Surrogate-model predictions

According to ML-estimated r2SCAN+rVV10, Pa-3 RuS2(100) on P42/nmc ZrO2(001) has an ideal work of separation (W_sep) of 0.8 J m⁻².
At the ML-estimated r2SCAN+rVV10 level, Ag (111) on cubic CsPbBr3 (100) (remark: this method failed a lab check: work of separation) shows an ideal work of separation (W_sep) of 0.6 J m⁻².
According to ML-estimated r2SCAN+rVV10, SrO (100) on NaCl (100) has an ideal work of separation (W_sep) of 0.4 J m⁻².
According to ML-estimated r2SCAN+rVV10, ZrTe3 (001) on SrSnO3 (001) (remark: this method failed a lab check: work of separation) has an ideal work of separation (W_sep) of 0.4 J m⁻².
At the ML-estimated r2SCAN+rVV10 level, MgTe2 (100) on AgScO2 (01-12) shows an ideal work of separation (W_sep) of 0.6 J m⁻².
At the ML-estimated r2SCAN+rVV10 level, TaC (100) on MgF2 (100) (remark: this method failed a lab check: work of separation) shows an ideal work of separation (W_sep) of 0.5 J m⁻².
At the ML-estimated r2SCAN+rVV10 level, TiGa3 (101) on PtSe2 (0001) shows an ideal work of separation (W_sep) of 1.1 J m⁻².
At the ML-estimated r2SCAN+rVV10 level, SiSe2 (010) on KMgF3 (110) shows an ideal work of separation (W_sep) of 0.2 J m⁻².